ML estimates for materials that may not exist

formula & symmetry & method & result \\
\hline
InZrSe2S & P-3m1 & ML-hybrid DFT (HSE06) & optical dielectric constant 8 \\
NiAu₂F₉ & C2/m, #12 & ML-hybrid DFT (HSE06) & optical dielectric constant 3.6 \\
In₃BP₄ & I4̄2m, #121 & ML-DFT (r2SCAN) & clamped-ion permittivity ε_∞ computed with the r2SCAN functional 10 \\
Li10Hf2ZrSnAs2O10 & I-42m & ML-DFT (r2SCAN) & optical dielectric constant 5.1 \\
Sn4CoSbO8 & Cmmm & ML-hybrid DFT (HSE06) & optical dielectric constant 5.8 \\
Gd3In5O12 & C2/c & ML-HSE06, on the structure from r²SCAN & high-frequency dielectric constant (HSE06) 4.0 \\
Nb₂CuSr₃O₉ & P2₁/c, #14 & ML-hybrid DFT (HSE06) & optical dielectric constant 4.4 \\
Ag(AsF6)F & Pmmn & ML-DFT (r2SCAN) & optical dielectric constant 2.7 \\
ordered Ba₀.₅Sr₀.₅S₂ & P1̄, #2 & ML-PBE0 & optical dielectric constant 4.5 \\
Pt₇GaLaRa₇F₄₈ & P3̄1c, #163 & ML-DFT (r2SCAN) & optical dielectric constant 2.6 \\
WCr₂TaNp₂Sr₂O₁₇ & P3̄1c, #163 & ML-r²SCAN+U & optical dielectric constant 4.7 \\
FeZnMg₁₄O₁₆ & P4/mmm, #123 & ML-r²SCAN+U and HSE06 & optical dielectric constant 3.1 \\